Neural-network predictions for real and hypothetical materials.

With ML-DFT (r2SCAN), we obtain for ThZn₂SnGeN₆ (P2₁/m) a heat of formation of -0.38 eV/atom. Calculations on Mn4Co6Ni5Rh15 (P-6) with ML-DFT (r2SCAN) yield a heat of formation of -0.10 eV/atom. With ML-r2SCAN+rVV10, we obtain for LiSUTe3 (Cmcm) a heat of formation of -0.96 eV/atom. With ML-r2SCAN+U, we obtain for CaPb₂IrO₆ (P2₁/c) a heat of formation of -1.54 eV/atom. Calculations on AlInCoSi₂ (R3̄m) with ML-DFT (r2SCAN) yield a heat of formation of -0.08 eV/atom. Calculations on TaV₂O₆N (Pa3̄) with ML-DFT (r2SCAN) yield a heat of formation of -2.46 eV/atom. Calculations on La₃Ga₉SiAg₆Pt₄ (P6/mmm) with ML-DFT (r2SCAN) yield a heat of formation of -0.56 eV/atom. Calculations on Ca₂Ni₃ (Cmm2) with ML-DFT (r2SCAN) yield a heat of formation of -0.06 eV/atom. With ML-HSEsol, we obtain for Fr2AgInBr6 (Fm-3m) a heat of formation of -1.28 eV/atom. Calculations on Hf₅B₆ (I4₁/amd) with ML-DFT (r2SCAN) yield a heat of formation of -0.90 eV/atom. Calculations on Zr3TiAs2P2 (P3m1) with ML-DFT (r2SCAN) yield a heat of formation of -1.42 eV/atom. With ML-r2SCAN+rVV10, we obtain for Cs₆Pb₃NTe (P6₃mc) a heat of formation of -0.52 eV/atom.